Learned estimates of DFT results for real and hypothetical materials (not calculations):

BaTaAsO6 (P312), Ta migration by the interstitial mechanism, charge: 2, path: the easiest
functional: ML-r2SCAN on a learned potential's paths
migration barrier: 1.63 eV

CePdGa₃ (I4mm), Ga vacancy migration, path: the easiest
functional: ML-r2SCAN on a learned potential's paths
migration barrier: 0.41 eV

SrNpO₂(NO₃)₃ (C2/c), Sr vacancy migration, ion charge: 1, path: the easiest
functional: ML-r2SCAN on a learned potential's paths
migration barrier: 2.07 eV

Sr₅Sn₂As₆ (Pbam), Srᵢ diffusion, ion charge: 2, path: the easiest
functional: ML-HSE06 on a learned potential's paths
migration barrier: 0.80 eV

Ba₃MoOSe₄ (Cm), Ba vacancy migration, ion charge: 2, path: the easiest
functional: ML-r2SCAN on a learned potential's paths
migration barrier: 0.94 eV

Zn2MnSnO6 (P-31c), Sn migration by the vacancy mechanism, charge: 1, path: the easiest
functional: ML-HSE06 on a learned potential's paths
migration barrier: 2.18 eV

HgSnAs₂ (I-42d), Hg vacancy migration, ion charge: 2, path: the easiest
functional: ML-r2SCAN on a learned potential's paths
migration barrier: 1.15 eV

CdZn3Se4 (P-43m), Se migration by the interstitial mechanism, path: the easiest
functional: ML-r2SCAN+rVV10 on a learned potential's paths
migration barrier: 0.33 eV

C6H13HgNO2Se (P21), Se migration by the vacancy mechanism, charge: 2, path: the easiest
functional: ML-r2SCAN on a learned potential's paths
migration barrier: 1.16 eV

MgWO₄ (C2/m), W vacancy migration, ion charge: 3, path: the easiest
functional: ML-r2SCAN on a learned potential's paths
migration barrier: 1.90 eV

ZnGeO₃ (R-3), Zn vacancy migration, ion charge: 2, path: the easiest
functional: ML-r2SCAN on a learned potential's paths
migration barrier: 0.71 eV

PuIn₂Ni₉ (Cmcm), Ni vacancy migration, path: the easiest
functional: ML-r2SCAN on a learned potential's paths
migration barrier: 1.11 eV

Sb2O3 (C2/c), O migration by the vacancy mechanism, charge: -2, path: the easiest
functional: ML-r2SCAN on a learned potential's paths
migration barrier: 0.58 eV

LaPt₂Cu₂B (P4/mmm), B vacancy migration, path: the easiest
functional: ML-r2SCAN on a learned potential's paths
migration barrier: 1.76 eV

Zn₃AsTe₂ (Pbca), As vacancy migration, path: the easiest
functional: ML-r2SCAN on a learned potential's paths
migration barrier: 1.30 eV

Al₂In₂Te₃S₃ (P-1), In vacancy migration, ion charge: 3, path: the easiest
functional: ML-r2SCAN+rVV10 on a learned potential's paths
migration barrier: 0.91 eV